Note: every value here is a machine-learned estimate of the named method's result; none was calculated or measured. Some random noise has been added.

ML-predicted HSE06 | Zr at an interstitial site as a nearest neighbour of Cl at a site normally held by Ge in germanium | pair dissociation energy (energy needed to split the neutral pair into isolated neutral defects) | 2.46 eV
The ML-predicted HSE06 total vacancy-dopant binding energy for a vacant site bordered by one B and one Al in substitutional positions in Ge (Fd-3m) (remark: all defects neutral) is 0.6 eV.
The predicted pair binding energy (neutral charge states, negative if unbound) for the nearest-neighbour configuration of substitutional Cu on the Si site and Au on the Si sublattice in SiGe, using ML-predicted HSE06, is 0.3 eV.
Applied to an extra Pd atom between lattice sites bound to the vacancy-dopant cluster In2V in Ge (Fd-3m), ML-predicted HSE06 gives the trapping energy (energy released when the neutral cluster binds one more neutral interstitial) as 2.4 eV.
Entry for the Sn-on-Si substitution directly beside Be substituting for Ge in SiGe, ordered as zinc blende (the real alloy is random): ML-predicted HSE06 binding energy (drop in energy from two distant neutral defects to one neutral pair) = about 0.58 eV.
Modelling an extra Cl atom between lattice sites bound to a vacancy with three Be on neighbouring lattice sites in Si (Fd-3m) with ML-predicted HSE06, one finds that the attachment energy (one extra neutral interstitial joining a neutral cluster, positive if bound) is 5.5 eV.
The short answer is that the ML-predicted HSE06 neutral-interstitial binding energy for the Ru_i defect held at a vacant site bordered by two Ga in substitutional positions in Si (Fd-3m) is about 2.7 eV.
For a system consisting of Au substituting for Si next to Be substituting for Si in SiGe (F-43m), the ML-predicted HSE06 neutral-pair binding energy (positive when the pair is more stable than its separate neutral parts) is 0.3 eV.
As for one In atom in place of a host Si atom and an extra Hf atom between lattice sites in adjacent positions in the silicon lattice, the complex binding energy (sum of the two neutral formation energies minus that of the neutral pair) with ML-predicted HSE06 comes out at 1.7 eV.
The ML-predicted HSE06 functional places the binding energy (separated minus paired, all defects neutral) for SiGe with one H atom in an interstitial position sitting right next to Ni at an interstitial site at 1.43 eV.
In this work, the binding energy (separated minus paired, all defects neutral) for the nearest-neighbour configuration of Ni occupying one Ge site and substitutional Ca on the Ge site in germanium at the ML-predicted HSE06 level is 1.8 eV.
According to ML-predicted HSE06, the pair binding strength (energy by which the neutral pair lies below its separate neutral constituents) for a substitutional Te atom in the first coordination shell of the Hf_Ge substitutional defect in germanium equals 1.5 eV.
ML-predicted HSE06 | SiGe containing the Mg_Si substitutional defect and F on the Si sublattice as nearest neighbours | neutral complex binding energy | 1.7 eV
